Machine-learning estimates, not calculations

α-stannous oxide in P4/nmm, No. 129, H$_{i}$-Zr$_{Sn}$ complex / ML-HSE06 / E$_{bind}$ for Fermi level in the middle of the gap (positive means attraction) 0.14 eV
gallium(III) nitride (GaN), Ti$_{Ga}$-In$_{Ga}$ complex / ML-estimated HSE06 / E$_{bind}$ for neutral pair from neutral constituents (positive means attraction) 0.05 eV
2H-WS2 in P63/mmc, Hf on W's site next to N on S's site / ML-HSE06 / E$_{bind}$ for Hf$_{W}^{-1}$ + N$_{S}^{0}$ ⇌ (Hf$_{W}$-N$_{S}$)$^{-1}$ (positive means attraction) 0.56 eV
Cu2O in Pn-3m, Ca migration by the interstitial mechanism, cuprite, charge +2 / ML-r²SCAN / migration barrier 0.32 eV
α-quartz silicon dioxide, Na$_{i}$-Cr$_{i}$ complex / surrogate HSE06 (remark: shallow levels aren't counted) / ε(+2/+1) − E$_{v}$ 3.46 eV
hexagonal La2O3 in P-3m1, Re on La's site next to interstitial H / ML-HSE06 (remark: shallow levels aren't counted) / ε(-2/-3) − E$_{v}$ 4.76 eV
ordered Hf$_{0.5}$Zr$_{0.5}$O$_{2}$ in Pc, No. 7, O$_{i}$-Hf$_{Zr}$ complex, alloy with ordered site occupancy / estimated HSE06 (remark: shallow levels aren't counted) / E$_{c}$ − ε(+2/0) 4.65 eV
monoclinic hafnium dioxide, N$_{O}$-K$_{Hf}$ complex / estimated HSE06 (remark: shallow levels aren't counted) / ε(+2/+1) − E$_{v}$ 1.52 eV
bixbyite indium sesquioxide in Ia$\bar{3}$, No. 206, F$_{i}$-S$_{O}$ complex / ML-predicted HSE06 (remark: shallow levels aren't counted) / ε(+1/-1) − E$_{v}$ 2.07 eV
α-aluminium oxide in R$\bar{3}$c, No. 167, Cu$_{i}$-Fe$_{Al}$ complex / ML-estimated HSE06 / E$_{bind}$ for neutral pair from neutral constituents (positive means attraction) 4.57 eV
zinc-blende Si$_{0.5}$Ge$_{0.5}$, F$_{i}$-As$_{Ge}$ complex, alloy with ordered site occupancy / ML-predicted HSE06 / E$_{bind}$ for Fermi level at the conduction band minimum (positive means attraction) 0.47 eV
zinc(II) oxide (ZnO), migration of the N interstitial, charge state 0 / ML-predicted HSE06 / migration barrier 1.85 eV
beta-gallia in C2/m, No. 12, Si$_{Ga}$-Mo$_{Ga}$ complex / surrogate HSE06 / E$_{bind}$ for neutral pair from neutral constituents (positive means attraction) 0 eV
Si2N2O in Cmc21, Ge on Si's site next to S on N's site / ML-predicted HSE06 / E$_{bind}$ for Fermi level at the conduction band minimum (positive means attraction) -0.17 eV
aluminium nitride (AlN), Va$_{Al}$-La$_{Al}$ complex / ML-HSE06 / E$_{bind}$ for La$_{Al}^{0}$ + Va$_{Al}^{-2}$ ⇌ (La$_{Al}$-Va$_{Al}$)$^{-2}$ (positive means attraction) 0.95 eV
α-quartz GeO2 in P3121, Al on Ge's site next to Zn on Ge's site / ML-predicted HSE06 / E$_{bind}$ for Fermi level at the conduction band minimum (positive means attraction) -1.55 eV
tetragonal strontium titanium oxide, Sn$_{Sr}$-Ga$_{Ti}$ complex / ML-HSE06 (remark: shallow levels aren't counted) / ε(+3/+1) − E$_{v}$ 0.36 eV
C-type scandium(III) oxide, Se$_{O}$-Hf$_{Sc}$ complex / ML-estimated HSE06 / E$_{bind}$ for neutral pair from neutral constituents (positive means attraction) 0.38 eV
magnesia (MgO), Te$_{O}$-Sr$_{Mg}$ complex / surrogate HSE06 / E$_{bind}$ for Fermi level in the middle of the gap (positive means attraction) 0.23 eV
indium gallium zinc oxide (InGaZnO$_{4}$) in P2/m, No. 10, Sn$_{Zn}$-Li$_{Ga}$ complex, alloy with ordered site occupancy / ML-estimated HSE06 / E$_{bind}$ for Li$_{Ga}^{0}$ + Sn$_{Zn}^{+2}$ ⇌ (Li$_{Ga}$-Sn$_{Zn}$)$^{+2}$ (positive means attraction) 0.37 eV
gallium(III) phosphide (GaP), H$_{i}$-Mo$_{Ga}$ complex / ML-predicted HSE06 (remark: shallow levels aren't counted) / ε(0/-1) − E$_{v}$ 1.67 eV
4H-carborundum, K$_{i}$-C$_{i}$ complex / surrogate HSE06 (remark: shallow levels aren't counted) / ε(+1/0) − E$_{v}$ 1.79 eV
gallium(III) antimonide (GaSb), migration of the B interstitial, charge state -1 / estimated r²SCAN / migration barrier 0.71 eV
monoclinic ZrO2 in P21/c, Ti on Zr's site next to Zn on Zr's site / estimated HSE06 / E$_{bind}$ for Fermi level at the conduction band minimum (positive means attraction) -0.32 eV